Within ML-DFT (r2SCAN), YBIrO6 (P-31c) (remark: without LO-TO splitting) is found to have a top zone-centre optical mode of 955 cm-1.
Within ML-r2SCANh, SrTiO3 (strontium titanium oxide) (Pnma, No. 62) (remark: without LO-TO splitting) is found to have a top zone-centre optical mode of 828 cm-1.
K2HfSnS4 (P2/m, No. 10) was studied in ML-r2SCAN+rVV10 (remark: without LO-TO splitting), where its top zone-centre optical mode equals 303 cm-1.
Bi8Sb9 (R-3m, No. 166) was studied in ML-r2SCAN+rVV10 (remark: without LO-TO splitting), where its top zone-centre optical mode equals 147 cm-1.
Within ML-DFT (r2SCAN), Bi3Ir8Sb5Se6S2 (P1, No. 1) (remark: without LO-TO splitting) is found to have a top zone-centre optical mode of 323 cm-1.
SrPdF6 (P-1, No. 2) was studied in ML-DFT (r2SCAN) (remark: without LO-TO splitting), where its top zone-centre optical mode equals 609 cm-1.
Within ML-DFT (r2SCAN), Hf2Pt2InAs (I-42d, No. 122) (remark: without LO-TO splitting) is found to have a top zone-centre optical mode of 205 cm-1.
NaCu2O2 (I4/m, No. 87) was studied in ML-DFT (r2SCAN) (remark: without LO-TO splitting), where its top zone-centre optical mode equals 596 cm-1.
Within ML-DFT (r2SCAN), Li5AlF8 (P4332, No. 212) (remark: without LO-TO splitting) is found to have a top zone-centre optical mode of 665 cm-1.
Within ML-DFT (r2SCAN), Li3RhO4 (C2/m, No. 12) (remark: without LO-TO splitting) is found to have a top zone-centre optical mode of 682 cm-1.
CaVFeAg2Cl8F2 (R3, No. 146) was studied in ML-r2SCAN+U (remark: without LO-TO splitting), where its top zone-centre optical mode equals 426 cm-1.
Sr3ScInSb4 (Pnnm) was studied in ML-DFT (r2SCAN) (remark: without LO-TO splitting), where its top zone-centre optical mode equals 230 cm-1.
Within ML-DFT (r2SCAN), Li3Ta3OS2F12 (Cc) (remark: without LO-TO splitting) is found to have a top zone-centre optical mode of 952 cm-1.
Within ML-DFT (r2SCAN), Dy3Ni5Sn12B4Mo (Cm, No. 8) (remark: without LO-TO splitting) is found to have a top zone-centre optical mode of 638 cm-1.
Within ML-DFT (r2SCAN), Mn2SnGe (Cmcm) (remark: without LO-TO splitting) is found to have a top zone-centre optical mode of 253 cm-1.
CaTh2La2O8 (R-3m, No. 166) was studied in ML-r2SCAN+rVV10 (remark: without LO-TO splitting), where its top zone-centre optical mode equals 573 cm-1.
Within ML-r2SCANh, NiZrSnO6 (P42nm, No. 102) (remark: without LO-TO splitting) is found to have a top zone-centre optical mode of 780 cm-1.
Within ML-DFT (r2SCAN), LaSnSbO6 (P312, No. 149) (remark: without LO-TO splitting) is found to have a top zone-centre optical mode of 670 cm-1.
Within ML-DFT (r2SCAN), AlP3O9 (aluminium metaphosphate) (Cc, No. 9) (remark: without LO-TO splitting) is found to have a top zone-centre optical mode of 1328 cm-1.
CsSc2Tl2Ge2F13 (C2/c) was studied in ML-r2SCAN0 (remark: without LO-TO splitting), where its top zone-centre optical mode equals 600 cm-1.
Cu2MgSn3S8 (R-3m, No. 166) was studied in ML-DFT (r2SCAN) (remark: without LO-TO splitting), where its top zone-centre optical mode equals 366 cm-1.
Within ML-DFT (r2SCAN), Zn3(PO4)2 (C2/c) (remark: without LO-TO splitting) is found to have a top zone-centre optical mode of 1141 cm-1.
Within ML-DFT (r2SCAN), Ta5Ru (C2/m, No. 12) (remark: without LO-TO splitting) is found to have a top zone-centre optical mode of 206 cm-1.
Within ML-DFT (r2SCAN), Ba2VReO8 (I-4, No. 82) (remark: without LO-TO splitting) is found to have a top zone-centre optical mode of 957 cm-1.
Within ML-DFT (r2SCAN), ordered Rb0.5K1.5O (P-4m2, No. 115) (remark: without LO-TO splitting) is found to have a top zone-centre optical mode of 297 cm-1.
Within ML-DFT (PBEsol), Ra3SrCa2O6 (R-3m, No. 166) (remark: without LO-TO splitting) is found to have a top zone-centre optical mode of 455 cm-1.
Within ML-r2SCAN0, Hf2Sc2In2PbO12 (P-1, No. 2) (remark: without LO-TO splitting) is found to have a top zone-centre optical mode of 734 cm-1.
Within ML-r2SCAN+U+rVV10, K2UCl4F2 (P-1, No. 2) (remark: without LO-TO splitting) is found to have a top zone-centre optical mode of 445 cm-1.
Within ML-DFT (r2SCAN), AlSbO4 (Pba2) (remark: without LO-TO splitting) is found to have a top zone-centre optical mode of 836 cm-1.
double perovskite barium calcium tungsten oxide (Fm-3m, No. 225) was studied in ML-DFT (r2SCAN) (remark: without LO-TO splitting), where its top zone-centre optical mode equals 839 cm-1.
Within ML-r2SCANh, KFeHfS3 (P21/m) (remark: without LO-TO splitting) is found to have a top zone-centre optical mode of 372 cm-1.
Within ML-r2SCAN+rVV10, ordered Na0.5Li0.5Br (I-42d, No. 122) (remark: without LO-TO splitting) is found to have a top zone-centre optical mode of 315 cm-1.